Surrogate-model predictions for known or invented materials:

ML-r2SCAN+rVV10 predicts that C9H20NaCl3O2S (space group P-1) has an electron effective mass of 4.8 m_e.
ML-DFT-r2SCAN gives LaMoO4Br (space group C2/m) an electron effective mass of 1.88 m_e.
ML-DFT-r2SCAN predicts that the radium titanium molybdenum oxide Ra3Ti3Mo2O15 (space group I-4m2, no. 119) has an electron effective mass of 1.08 m_e.
ML-r2SCAN+rVV10 gives K2Ag(VO3)(HVO3)·2H2O (space group Pnma) an electron effective mass of 9.5 m_e.
ML-r2SCAN+U gives CsCe3Cr7B8O28 (space group P-1) an electron effective mass of 8.1 m_e.
ML-r2SCAN+rVV10 gives Sr4SSe3 (space group I4/mmm, no. 139) an electron effective mass of 0.40 m_e.
ML-r2SCAN+rVV10 gives the lithium thallium zirconium bromide LiTlZrBr6 (space group P-31c, no. 163) an electron effective mass of 2.49 m_e.
ML-DFT-r2SCAN gives Cr2CoSe3S (space group Cm, no. 8) an electron effective mass of 3.8 m_e.
ML-r2SCAN+rVV10 gives Cs3SbO3 (space group P2_13, no. 198) an electron effective mass of 2.61 m_e.
ML-r2SCAN+rVV10 gives the cesium sodium gallium iodide Cs2NaGaI4 (space group P2/m, no. 10) an electron effective mass of 0.58 m_e.
ML-DFT-r2SCAN gives Ca15PoS14 (space group P4mm, no. 99) an electron effective mass of 0.46 m_e.
ML-r2SCAN+rVV10 predicts that Tl3BTe3 (space group P21/m) has an electron effective mass of 0.30 m_e.